Formula  Theory  Remark  Predicted electronic gap counting tail states [eV]
amorphous silicon tantalum scandium oxynitride (Si0.41Ta0.33Sc0.26O1.48N0.37)  ML-DFT-r2SCAN  a learned potential made the glass  3.0